1L-BiOI/zirconium silicon sulfide / ML-r²SCAN+rVV10 with HSE06 band edges (remark: this method failed a lab check) / electron barrier 0.03 eV
monoclinic CaMg2Ni [Cm, No. 8] / ML-r²SCAN / plasma frequency 4.28 eV
orthorhombic Zn5O [Immm, No. 71] / ML-r²SCAN / shear modulus 34.9 GPa
monoclinic Zr4Si2BiO6 [C2/m, No. 12] / ML-r²SCAN / bulk modulus 138 GPa
NaErS2(10-14) on top of PbTi3O7(001) / ML-r²SCAN+rVV10 (remark: this method failed a lab check) / work of separation 1.20 J/m²
tetragonal Ca2HBr2F [P-4m2, No. 115], tin substitutional on calcium / ML-HSE (remark: further charges may be stable) / transition level above valence band (+1/0) 1.87 eV
rhombohedral RhGaO3 [R3c, No. 161] / ML-r²SCAN / bulk modulus 243 GPa
hexagonal AlTi4W3 [P6_3/mmc, No. 194] / ML-r²SCAN / mean linear thermal expansion at 300 K 6.6 ppm/K
triclinic CsKV2Cr2Sn2F16 [P-1, No. 2] / ML-r²SCAN+U and HSE06 / static dielectric constant 9.7
orthorhombic Ag2CdSiTe4 [Pmn2_1, No. 31], lithium substitutional on cadmium / ML-HSE (remark: further charges may be stable) / transition level above valence band (0/-1) 0.05 eV
a-HfO2–crystalline NbRu interface / ML-r²SCAN (remark: a learned potential made the glass) / unrelaxed work of separation 3.18 J/m²
AlAsP (P content 43.75%)/InAsP (P content 87.5%) heterostructure, strained to InP (110) / ML-HSE06 + SOC (remark: this method failed a lab check) / electron barrier from the first layer into the second -0.23 eV
monoclinic LiNbZnAu6S12 [P2_1, No. 4] / ML-r²SCAN+rVV10 and PBEsol+U / static dielectric constant 9.8
Cu3Au(111)/sodium oxide (110) interface / ML-r²SCAN+rVV10 (remark: this method failed a lab check) / work of separation 1.08 J/m²
cubic W [Pm-3n, No. 223], Mo at infinite dilution / ML-r²SCAN / heat of solution from its element 0.04 eV
P42/mnm MgF2(110) on Fm-3m K2PdCl6(110) / ML-r²SCAN+rVV10 (remark: this method failed a lab check) / work of separation 0.32 J/m²
orthorhombic Ba2LaGaS5(011) slab [Pnma, No. 62], from the bulk band edges / ML-HSE / ionization energy 5.08 eV
hexagonal TiCo6P4 [P-6m2, No. 187] / ML-r²SCAN / predicted band gap 0.00 eV
BaHfN2(001) grown on KYS2(0001) / ML-r²SCAN+rVV10 with HSE06 band edges / valence offset (film less substrate) 1.45 eV
tetragonal Cu2MgSiTe4 [I-42m, No. 121], iron substitutional on magnesium, at the chemical potential limit most favorable to the defect / ML-r²SCAN+rVV10 with HSE06 band edges (remark: further charges may be stable) / formation energy with Fermi level in mid gap 0.50 eV
nickel(111)/zinc metatitanate (10−14) interface / ML-r²SCAN+rVV10 (remark: this method failed a lab check) / work of separation 1.48 J/m²
cobalt distannide (101) on top of HfSiS(001) / ML-r²SCAN+rVV10 (remark: this method failed a lab check) / work of separation 0.49 J/m²
Ca4RhPd [C2/c] / ML-r²SCAN / predicted band gap 0.00 eV
tetragonal Li7O3 [P4/m, No. 83], oxygen diffusion via vacancies, ion charge: -2, path: the easiest / ML-HSE06 on a learned potential's paths / migration barrier 1.72 eV